Crystal; Space group; System; Method; Remark; Result
P; R-3m; dilute Zn impurity; ML-r2SCAN+rVV10; -; dissolution energy from the elemental solute 0.53 eV
Sb₁₃Se₈₇ glass; -; -; an ML model of a learned potential; -; density ρ 4.49 g/cm^3
Al₂₁As₃Pd₈Pt₄; P6/mmm; -; ML-DFT (r2SCAN); -; estimated energy band gap 0.00 eV
Ga₁₁S₅₄Sb₁₃Se₂₂ glass; -; -; ML-r2SCAN+D3; a learned potential made the glass; formation energy per atom -0.21 eV atom⁻¹
Mg₂PN₃; Cmc2₁; -; ML-G0W0 with spin-orbit coupling; -; estimated energy band gap 5.93 eV
Li₂Na₆ThTe₆; R-3; -; ML-r2SCAN+rVV10; -; shear modulus of elasticity 13.2 GPa
Sr14Hf3Zn31Cu9Si21; P4/mmm; -; ML-DFT (r2SCAN); -; formation energy from the elements -0.35 eV atom⁻¹
ScPdPtAg; Pmmm; neutral vacant scandium site, Sc-rich; ML-DFT (r2SCAN); -; defect formation energy 3.46 eV
FrPt₂S₃; R-3m; -; ML-r2SCAN+rVV10; -; estimated energy band gap 1.48 eV
Mg₁₅O₁₄; P4/mmm; -; ML-r2SCAN+rVV10; -; formation energy from the elements -2.84 eV atom⁻¹
PbBi₂₅MnThSe₁₈S₃; P1; (010) face; ML-DFT (r2SCAN); -; surface energy γ 0.25 J/m2
Hf₃Pb₂C₂; P-6m2; -; ML-hybrid DFT (HSE06); -; estimated energy band gap 0.00 eV
Ca3GdTl2Cu4; I4/m; -; ML-DFT (r2SCAN); -; bulk modulus K 48.3 GPa
orthorhombic Ca₂Sn(100)/orthorhombic CsPbBr₃(010); -; -; ML-r2SCAN+rVV10 with HSE06 band edges; -; valence band offset (Ca₂Sn relative to CsPbBr₃) 1.63 eV
YScPt₄In₂; P4₃32; (110) face; ML-RPBE; -; DFT-RPBE adsorption energy E_ads of H -0.35 eV
FeCuO₃; R3c; -; ML-r2SCAN+U; -; bulk modulus K 200 GPa
NbSiNi₄WO₁₂; P2; vacant tungsten site, in the growth that favours it most; ML-r2SCAN with HSE06 band edges; further charges may be stable; ΔHf (EF = E_VBM + Eg/2) 6.09 eV
Cs₂Li₂NpS₄; C2/m; -; ML-r2SCAN+rVV10; -; formation energy from the elements -1.70 eV atom⁻¹
La₃AgMg₂; P4/mmm; -; ML-DFT (r2SCAN); -; shear modulus of elasticity 18.6 GPa
amorphous Sb25S21Se29Te25; -; -; ML-r2SCAN with HSE06's shift; "a learned potential made the glass; this method failed a lab check"; estimated optical band gap (Tauc) 0.93 eV
hexagonal Co(10-10)/cubic BP(110); -; -; ML-r2SCAN+rVV10; this method failed a lab check; W_sep 3.08 J/m2
Mg₄₀Te₃As₂₁; Immm; -; ML-hybrid DFT (HSE06); -; estimated energy band gap 0.00 eV
ordered In₀.₅Ga₀.₅Se; Pm; (11-2) face; ML-RPBE; -; DFT-RPBE CO adsorption energy -0.06 eV
non-crystalline Na₁₂Ni₅₁P₁₀W₂₇; -; -; ML-DFT (r2SCAN); "a learned potential made the glass; the modulus is about 15% above a fully relaxed glass's"; E-modulus 105 GPa
BaCu2Al3; P6/mmm; -; ML-r2SCAN+rVV10; -; estimated energy band gap 0.00 eV
Mo₃Ga/SiGe(001) contact; -; -; ML-r2SCAN with HSE06 band edges; this method failed a lab check; barrier height ΦBn 0.63 eV
C₁₀H₁₂IN₃O₆S; P2₁/m; -; ML-r2SCAN+rVV10; -; average electron effective mass 6.5 m₀
Hf₃Si₇; Cmmm; -; ML-DFT (r2SCAN); -; ρ(300 K) 21.1 μΩ·cm
a-SiO₂/a-HfO₂ interface with Tc–Sr oxide interlayer (cation ratio 75:25); -; -; ML-DFT (r2SCAN); "a learned potential made the glass; this method failed a lab check; the HfO2 is largely crystalline"; threshold voltage shift ΔVth -0.530 V
Pd₆Si₅; C2/m; -; ML-DFT (r2SCAN); -; ħω_p 3.62 eV
Mg₂NiCuGa₄; Amm2; (133) face; ML-RPBE; -; DFT-RPBE adsorption energy E_ads of O -0.65 eV
La₃Si₈H; P2/m; (110) face; ML-RPBE; -; DFT-RPBE OH adsorption energy -1.14 eV